Estimates for ideal, clean interfaces

Calculations on ZrRu(111) grown on ZrPtGe(100) with ML-r2SCAN+rVV10 yield a work of separation (WoS) of 4.4 J/m².
Calculations on IrO₂(100) grown on Fe₃Si(110) with ML-r2SCAN+rVV10 yield a work of separation (WoS) of 3.8 J/m².
Calculations on the Pb(001)/Al-ended AlB₂(0001) interface with ML-r2SCAN+rVV10 (remark: this method has passed no lab check, and failed one on pairs that react) yield an interfacial cleavage energy of 1 J/m².
With ML-r2SCAN+rVV10, we obtain for Cu(100) grown on SrCaGe(100) (remark: this method failed a lab check: work of separation) a work of separation (WoS) of 1.2 J/m².